Surrogate-model predictions

With surrogate r2SCAN+rVV10, we obtain for a CuPd(110) coating on Ti-terminated titanium tin carbide (0001) (211 MAX type) (remark: this method has passed no lab check, and failed one on pairs that react) a work of separation of 4.6 J m⁻².

Calculations on zinc tungstate (110) with a hafnium diboride (11-20) overlayer with surrogate r2SCAN+rVV10 (remark: this method failed a lab check: work of separation) yield a work of separation of 3 J m⁻².

Calculations on palladium monogermanide (011) with a PdCoO2(0001) overlayer with surrogate r2SCAN+rVV10 yield a work of separation of 3.7 J m⁻².

With surrogate r2SCAN+rVV10, we obtain for Pm-3m NbRh3(100) on R-3c NdAlO3(01-12) (remark: this method failed a lab check: work of separation) a work of separation of 2 J m⁻².

With surrogate r2SCAN+rVV10, we obtain for P42/mnm Ti2N(110) on Imm2 SrSi6N8(110) (remark: this method failed a lab check: work of separation) a work of separation of 4.4 J m⁻².

With surrogate r2SCAN+rVV10, we obtain for copper monotelluride (001) with a Ti5Al2C3(0001) overlayer a work of separation of 2.5 J m⁻².

With surrogate r2SCAN+rVV10, we obtain for calcium fluoride (110) with a lutetium monosulfide (100) overlayer (remark: this method failed a lab check: work of separation) a work of separation of 1.2 J m⁻².

Calculations on copper dialuminide (211) with a Mo5Ge3(101) overlayer with surrogate r2SCAN+rVV10 yield a work of separation of 3.1 J m⁻².

With surrogate r2SCAN+rVV10, we obtain for Pt2Te3(0001) with a copper(111) overlayer a work of separation of 1.4 J m⁻².

With surrogate r2SCAN+rVV10, we obtain for LiPd(0001) with a dititanium nitride (111) overlayer a work of separation of 3.7 J m⁻².

With surrogate r2SCAN+rVV10, we obtain for hexagonal lanthanum(0001) with a BaNbO3(111) overlayer a work of separation of 2.2 J m⁻².

With surrogate r2SCAN+rVV10, we obtain for lithium zinc nitride (110) with a bcc tungsten(110) overlayer (remark: this method failed a lab check: work of separation) a work of separation of 2.9 J m⁻².

With surrogate r2SCAN+rVV10, we obtain for magnesium cyanamide (11-20) with a titanium dioxide (101) [P42/mnm] overlayer a work of separation of 0.9 J m⁻².

Calculations on R32 Ni3Se2(01-12) on I4/mcm W5Si3(110) with surrogate r2SCAN+rVV10 yield a work of separation of 2.4 J m⁻².

Calculations on lead fluoride (110) with a beryllium telluride (110) overlayer with surrogate r2SCAN+rVV10 yield a work of separation of 1.2 J m⁻².

Calculations on NiAl(110) on Pd2Si(10−11) (Fe2P structure) with surrogate r2SCAN+rVV10 (remark: this method has passed no lab check, and failed one on pairs that react) yield a work of separation of 2.9 J m⁻².